Q: What does ML-r²SCAN give for orthorhombic Ti<sub>2</sub>Mn<sub>2</sub>GaC<sub>3</sub> (Pmm2)?
A: The interband ε2 (3 eV) is 15.5.

Task: estimate the ML-r²SCAN result for tetragonal Ca<sub>7</sub>LaSn<sub>14</sub>PtRh<sub>21</sub> (I4/mmm).
Answer: interband ε2 (3 eV) 10.2

Task: estimate the ML-r²SCAN result for orthorhombic Li<sub>4</sub>MgAg<sub>3</sub> (Pmmm).
Answer: interband ε2 (3 eV) 2.31

Task: estimate the ML-r²SCAN result for Ca4CuSnN2 (Amm2).
Answer: interband ε2 (3 eV) 7.01

Q: What does ML-r²SCAN give for orthorhombic ZrTiPt (Imma)?
A: The interband ε2 (3 eV) is 14.2.

Q: What does ML-r²SCAN give for Ca3Ag3SiP2 (P-62m)?
A: The interband ε2 (3 eV) is 15.5.

Q: What does ML-r²SCAN give for tetragonal YNiCu<sub>2</sub>B (P4/mmm)?
A: The interband ε2 (3 eV) is 10.0.

Task: estimate the ML-r²SCAN result for tetragonal Sc<sub>2</sub>PtAl<sub>4</sub>Si<sub>2</sub> (I4/mmm).
Answer: interband ε2 (3 eV) 16.1

Task: estimate the ML-r²SCAN result for NaGe6As6 (C2/m).
Answer: interband ε2 (3 eV) 13.7

Task: estimate the ML-r²SCAN result for tetragonal ZnTe<sub>6</sub>Sn (P4/mmm).
Answer: interband ε2 (3 eV) 9.9

Q: What does ML-r²SCAN give for orthorhombic Sc<sub>6</sub>Ru<sub>5</sub>Pd (Immm)?
A: The interband ε2 (3 eV) is 11.6.

Q: What does ML-r²SCAN give for monoclinic La<sub>2</sub>Ge<sub>2</sub>HRu<sub>2</sub>I (P2<sub>1</sub>/m)?
A: The interband ε2 (3 eV) is 11.1.

Q: What does ML-r²SCAN give for orthorhombic La<sub>2</sub>Zr<sub>3</sub>Zn<sub>5</sub>Co<sub>2</sub> (Cmmm)?
A: The interband ε2 (3 eV) is 14.0.

Q: What does ML-r²SCAN give for Ti5Si6 (Cmmm)?
A: The interband ε2 (3 eV) is 14.0.

Q: What does ML-r²SCAN give for orthorhombic Y<sub>12</sub>Zr<sub>5</sub>In (Immm)?
A: The interband ε2 (3 eV) is 10.9.

Q: What does ML-r²SCAN give for hexagonal Mo<sub>16</sub>Ir<sub>7</sub>Pd<sub>12</sub>Rh (P6<sub>3</sub>mc)?
A: The interband ε2 (3 eV) is 24.3.

Q: What does ML-r²SCAN give for rhombohedral Mg<sub>2</sub>RhGa (R-3m)?
A: The interband ε2 (3 eV) is 10.1.

Task: estimate the ML-r²SCAN+rVV10 result for tetragonal Ba<sub>2</sub>PtAgC (P4/mmm).
Answer: interband ε2 (3 eV) 7.33

Task: estimate the ML-r²SCAN result for rhombohedral Ir<sub>4</sub>RhZnIn<sub>2</sub> (R-3m).
Answer: interband ε2 (3 eV) 13.5

Q: What does ML-r²SCAN give for Pd6Co2S (R-3)?
A: The interband ε2 (3 eV) is 13.5.

Q: What does ML-r²SCAN give for monoclinic Sc<sub>6</sub>AsAu<sub>3</sub>S<sub>2</sub> (C2/m)?
A: The interband ε2 (3 eV) is 8.5.

Q: What does ML-r²SCAN give for tetragonal SrMg<sub>8</sub>Co<sub>4</sub> (I4/mmm)?
A: The interband ε2 (3 eV) is 11.7.

Task: estimate the ML-r²SCAN result for tetragonal Ba<sub>4</sub>CP (I4<sub>1</sub>/amd).
Answer: interband ε2 (3 eV) 7.67

Q: What does ML-r²SCAN give for orthorhombic LuZrPdC (Cmcm)?
A: The interband ε2 (3 eV) is 10.8.

Q: What does ML-r²SCAN give for orthorhombic Hf<sub>4</sub>Zn<sub>7</sub>CoNi<sub>8</sub> (Amm2)?
A: The interband ε2 (3 eV) is 14.0.

Q: What does ML-r²SCAN give for monoclinic La<sub>4</sub>Pt<sub>5</sub>Au<sub>2</sub> (P2/m)?
A: The interband ε2 (3 eV) is 13.7.

Q: What does ML-r²SCAN give for La2RuPdSi4 (Amm2)?
A: The interband ε2 (3 eV) is 11.5.

Q: What does ML-r²SCAN give for CuW2Si6 (C222)?
A: The interband ε2 (3 eV) is 21.5.

Q: What does ML-r²SCAN give for tetragonal YMnSiN (P4/nmm)?
A: The interband ε2 (3 eV) is 9.2.

Task: estimate the ML-r²SCAN result for tetragonal CaTaZrIr<sub>2</sub> (I-4m2).
Answer: interband ε2 (3 eV) 10.2

Q: What does ML-r²SCAN give for monoclinic Ba<sub>3</sub>Al<sub>2</sub>Zn<sub>25</sub>Ag<sub>18</sub>S<sub>12</sub> (P2/m)?
A: The interband ε2 (3 eV) is 11.1.

Task: estimate the ML-r²SCAN result for monoclinic CuRhIrP<sub>2</sub> (C2/m).
Answer: interband ε2 (3 eV) 14.2